Values estimated by a neural network for materials that may not exist (not simulated directly):

We ran ML-HSE06 + SOC on In0.375Al0.0625Ga0.5625As/In0.25Al0.5625Ga0.1875As on GaAs(001) (remark: this method failed a lab check) and found that its CBO (In$_{0.25}$Al$_{0.5625}$Ga$_{0.1875}$As − In$_{0.375}$Al$_{0.0625}$Ga$_{0.5625}$As) is 0.5 eV.